1. amorphous 87SiO₂–9Y₂O₃–4La₂O₃ (mol%): ML-r2SCAN (remark: a learned potential made the glass) formation energy -3.10 eV per atom
2. amorphous Si56Ti44 oxynitride with 24% N: ML-r2SCAN (remark: a learned potential made the glass) formation energy -2.43 eV per atom
3. a-Y₀.₄₆Si₀.₄Al₀.₁₄O₁.₀₉₃N₀.₄₀₄: ML-r2SCAN (remark: a learned potential made the glass) formation energy -2.82 eV per atom
4. a-Si₀.₈₉Sr₀.₁₁O₁.₁₅N₀.₄₉₃: ML-r2SCAN (remark: a learned potential made the glass) formation energy -2.32 eV per atom
5. amorphous Si33As39S28: ML-r²SCAN+D3 (remark: a learned potential made the glass) formation energy -0.21 eV per atom
6. amorphous As72Ti22Y6 oxynitride with 18% N: ML-r2SCAN (remark: a learned potential made the glass) formation energy -1.92 eV per atom
7. a-Si₀.₄₈La₀.₄Mg₀.₁₂O₁.₄₈₆N₀.₁₂₉: ML-r2SCAN (remark: a learned potential made the glass) formation energy -3.14 eV per atom
8. a-Sb₃₂Si₇Se₄₅Te₁₆: ML-r²SCAN+D3 (remark: a learned potential made the glass) formation energy -0.18 eV per atom
9. amorphous Si68Sc21La11 oxide: ML-r2SCAN (remark: a learned potential made the glass) formation energy -3.16 eV per atom
10. a-Ga₂₉S₇₁: ML-r²SCAN+D3 (remark: a learned potential made the glass) formation energy -0.41 eV per atom
11. amorphous 53.3Al₂O₃–36.1SiO₂–10.7Y₂O₃ (mol%): ML-r2SCAN (remark: a learned potential made the glass) formation energy -3.17 eV per atom
12. a-Sb₁₅Ga₅Te₆₂Se₁₈: ML-r²SCAN+D3 (remark: a learned potential made the glass) formation energy -0.03 eV per atom
13. a-Si₀.₅₆Y₀.₃Mg₀.₁₄O₀.₉₂₇N₀.₅₂₂: ML-r2SCAN (remark: a learned potential made the glass) formation energy -2.49 eV per atom
14. amorphous As67Sr33 oxynitride with 29% N: ML-r2SCAN (remark: a learned potential made the glass) formation energy -1.83 eV per atom
15. amorphous 40.2La₂O₃–30.8Al₂O₃–29.1SiO₂ (mol%): ML-r2SCAN (remark: a learned potential made the glass) formation energy -3.40 eV per atom
16. amorphous Sb92Ti8 oxide: ML-r2SCAN (remark: a learned potential made the glass) formation energy -1.84 eV per atom